| crystal | space group | functional | CBM effective mass [m_0] |
|---|---|---|---|
| MgNpClF4 | C2/m, #12 | ML-r²SCAN | 30 |
| CaY2F8 | Fmm2 | ML-r²SCAN | 0.67 |
| C10H4O9Ra2 | C2/c, #15 | ML-r²SCAN+rVV10 | 5.2 |
| Si13H20ClN3O2 | P-1 | ML-r²SCAN+rVV10 | 3.5 |
| SrHClF2 | P21/m | ML-r²SCAN | 0.50 |
| RbUO3I | P21/m, #11 | ML-r²SCAN+rVV10 | 22.7 |
| Ca2GaSbO6 | R-3, #148 | ML-r²SCAN+rVV10 | 0.38 |
| Mg(CN)2 | P-43m, #215 | ML-r²SCAN | 2.11 |
| ordered RbLiZn0.75Cd0.25Po2 | P1, #1 | ML-r²SCAN+rVV10 | 0.156 |
| (Ba4H10O2N)Cl·H2O | P1, #1 | ML-r²SCAN+rVV10 | 0.90 |
| Sc3AlIn2Ga2O12 | P-1 | ML-r²SCAN+rVV10 | 0.43 |
| ZrTiO3 | P213, #198 | ML-r²SCAN+U | 4.4 |
| ScAlBr2O2 | P-3, #147 | ML-r²SCAN+rVV10 | 5.3 |
| Nb(Se2)(P2Se6) | Cmce, #64 | ML-r²SCAN+rVV10 | 1.47 |
| Na6TaVCr6O16 | C2, #5 | ML-r²SCAN+U | 12.2 |
| ordered Cs0.5Rb0.5SnP | P3m1, #156 | ML-r²SCAN | 0.30 |
| PtIn10S10 | Pbam, #55 | ML-r²SCAN+rVV10 | 0.172 |
| SnSb4Se7 | P21/m | ML-r²SCAN+rVV10 | 0.262 |
| Na25Np2Tl5Br12Cl24 | P-1, #2 | ML-r²SCAN+rVV10 | 12.0 |
| La4Mn3Pd3Pt3N2O21 | P-4, #81 | ML-r²SCAN | 3.0 |
| RaSi6N8 | Pm | ML-r²SCAN | 1.01 |
| C18H28ZnN6Cl12 | P-1, #2 | ML-r²SCAN+rVV10 | 6.7 |
| CsBiGeTe3 | P3m1 | ML-r²SCAN+rVV10 | 0.241 |
| neodymium oxychloride (NdOCl) | P4/nmm, #129 | ML-r²SCAN+rVV10 | 0.64 |
| Na3In2(PO4)3 | C2/c | ML-r²SCAN | 0.48 |
| Cs2GeBr2Cl4 | I4/mmm, #139 | ML-r²SCAN+rVV10 | 0.51 |
| Mg3Te2Se | Cc, #9 | ML-r²SCAN+rVV10 | 0.217 |
| CaMnF4 | P4/nbm | ML-r²SCAN+U | 0.59 |
| AgPrSe2 | P-3m1, #164 | ML-r²SCAN | 0.52 |
| CsRbCl4 | I41/a | ML-r²SCAN+rVV10 | 5.6 |
| Ca5Ge8O21 | C2/c, #15 | ML-r²SCAN | 0.42 |